Zr$_{3}$SnO$_{8}$ (I$\bar{4}$2m) / ML-DFT-r2SCAN / highest LO frequency of the IR-active modes 748 1/cm
amorphous Co59P32Mo9 / ML-DFT-r2SCAN (remark: a learned potential made the glass) / mean coordination 11
Ba$_{3}$RuO$_{5}$ (Immm) / ML-DFT-r2SCAN / maximum phonon gap width Δω$_{max}$ 19 1/cm
FrSrSb (P4/nmm) / ML-r2SCAN + spin-orbit coupling / electronic band gap at the r2SCAN+SOC level 1.4 eV